Estimates for ideal, clean interfaces

estimated r²SCAN+rVV10 predicts that calcium(111) [Fm-3m] deposited on scandium trialuminide (110) [Pm-3m] has an interface separation energy of 1.63 J/m2.
estimated r²SCAN+rVV10 predicts that PrCd(100) [Pm-3m] deposited on CoSn(10-10) [P6/mmm] has an interface separation energy of 3.06 J/m2.
estimated r²SCAN+rVV10 predicts that tungsten disilicide (001) [I4/mmm] deposited on bismuth iridate (100) [Fd-3m] has an interface separation energy of 2.43 J/m2.
estimated r²SCAN+rVV10 gives yttrium monosilicide (001) [Cmcm] deposited on zirconia(110) [P2₁/c] (remark: this method failed a lab check: work of separation) an interface separation energy of 1.27 J/m2.
estimated r²SCAN+rVV10 gives Pm-3m MgAu(100) on Pnma Ca2Ge(001) (remark: this method failed a lab check: work of separation) an interface separation energy of 1.74 J/m2.
estimated r²SCAN+rVV10 gives Zr₅Te₄(100) [I4/m] deposited on protactinium nitride (100) [Fm-3m] an interface separation energy of 0.91 J/m2.
estimated r²SCAN+rVV10 gives platinum ditelluride (0001) [P-3m1] deposited on indium phosphide (111)A [F-43m] (remark: this method failed a lab check: work of separation) an interface separation energy of 0.67 J/m2.
estimated r²SCAN+rVV10 gives bismuth selenide (0001) [R-3m] deposited on hafnium oxide (100) [P4₂/nmc] an interface separation energy of 0.49 J/m2.